Estimates for ideal, clean interfaces

With ML-estimated r2SCAN+rVV10, we obtain for a P6$_{3}$/mmc V$_{2}$GaC (10$\bar{1}$0)/P4/nmm BaHCl (001) stack (remark: this method failed a lab check: work of separation) a work of separation of 0.37 J/m².

With ML-estimated r2SCAN+rVV10, we obtain for a Pm$\bar{3}$m AuZn (110)/Amm2 BaTiO$_{3}$ (100) stack (remark: this method failed a lab check: work of separation) a work of separation of 1.04 J/m².

With ML-estimated r2SCAN+rVV10, we obtain for a P4/nmm LaOBr (001)/F$\bar{4}$3m CuI (100) stack a work of separation of 0.29 J/m².

With ML-estimated r2SCAN+rVV10, we obtain for a P6/mmm HfB$_{2}$ (0001)/R$\bar{3}$m YOF (0001) stack (remark: this method failed a lab check: work of separation) a work of separation of 0.88 J/m².